ML estimates for known or invented materials (not first-principles results)

| Compound | Method | Remark | Interface separation energy [J m⁻²] |
|---|---|---|---|
| Pm3̄m NdCd(110) grown on C2/m NbTe₂(201̄) | ML-r2SCAN+rVV10 | this method failed a lab check | 1.5 |
| P4/nmm LaOF(001) grown on P6₃/mmc NiSb(101̄1) | ML-r2SCAN+rVV10 | this method failed a lab check | 1.0 |
| C2/m TaAs₂(201̄) grown on R3̄c AlF₃(011̄2) | ML-r2SCAN+rVV10 | this method failed a lab check | 0.4 |
| P42/mnm ZnSb2O6(100) on P-3m1 SnSe2(0001) | ML-r2SCAN+rVV10 | this method failed a lab check | 0.3 |
| Im3̄m W(110) grown on Cmcm ZrSi(111) | ML-r2SCAN+rVV10 | this method failed a lab check | 4.4 |
| Pm3̄m Ti₃AlC(100) grown on R3̄m NaN₃(011̄2) | ML-r2SCAN+rVV10 | this method failed a lab check | 1.8 |
| P3̄1m Ta₂N(101̄0) grown on C222₁ Y₃TaO₇(010) | ML-r2SCAN+rVV10 | this method failed a lab check | 2.1 |
| R3̄m Cs₂O(0001) grown on Fm3̄m Rb₂SnCl₆(111) | ML-r2SCAN+rVV10 | this method failed a lab check | 0.5 |
| P4₁2₁2 TeO₂(100) grown on F4̄3m CdS(110) | ML-r2SCAN+rVV10 | this method failed a lab check | 0.4 |
| P2₁3 CoSi(110) grown on I4/mmm Ba₂ZrO₄(001), lattice match 2 | ML-r2SCAN+rVV10 | this method failed a lab check | 1.1 |
| Fm3̄m TmN(100) grown on R3̄m Si₆As(101̄1) | ML-r2SCAN+rVV10 | this method failed a lab check | 1.4 |
| I41/amd Zr9S2(001) on P63/mcm Gd5Si3(10-10) | ML-r2SCAN+rVV10 | this method failed a lab check | 2.8 |
| Pmmn Cu3Sn(100) on P63mc GaN(10-10) | ML-r2SCAN+rVV10 | this method failed a lab check | 1.7 |
| C2/m Ta₂Te₃(201̄) grown on Pm3̄m Ti₃AlN(100) | ML-r2SCAN+rVV10 | this method failed a lab check | 1.3 |
| R3̄m CdCl₂(0001) grown on R3̄m MgCN₂(011̄2) | ML-r2SCAN+rVV10 | this method failed a lab check | 0.2 |
| Fm3̄m CaF₂(110) grown on Pnma LaInO₃(110) | ML-r2SCAN+rVV10 | this method failed a lab check | 1.2 |